Provenance: each value below was estimated by a machine-learned model emulating the named method, and none was calculated or measured. Some random noise has been added.

For reference, the ML-predicted HSE06 pairwise binding energy for an extra vanadium atom between lattice sites and Cd on the B sublattice in adjacent positions in the cubic BN lattice (remark: all defects neutral) is 4.3 eV.
Question: For the first-neighbour pair formed by Bi occupying one Sb site and F at an interstitial site in zinc-blende GaSb, what is the neutral binding energy (referenced to the two isolated neutral defects, positive if pairing is favoured) in ML-predicted HSE06? Answer: 0.4 eV.
If ML-predicted HSE06 is used for F occupying one As site and the Nb_i defect on neighbouring sites in zinc-blende BAs, the resulting pairing energy (isolated neutral defects minus neutral pair, positive if bound) is about 2.93 eV.
Our ML-predicted HSE06 estimate of the binding energy (drop in energy from two distant neutral defects to one neutral pair) for P occupying one O site and P at a site normally held by Cu on neighbouring sites in Cu2O is 1.7 eV.
System: the Se_Mo substitutional defect in the first coordination shell of one O atom in place of a host Mo atom in monolayer MoTe2; functional: ML-predicted HSE06; binding energy (cost of moving the two defects far apart, all species neutral): 0.9 eV.
Modelling BN (P63/mmc) with substitutional Br on the N site sitting right next to the As-on-N substitution with ML-predicted HSE06, one finds that the complex binding energy (sum of the two neutral formation energies minus that of the neutral pair) is 2.19 eV.
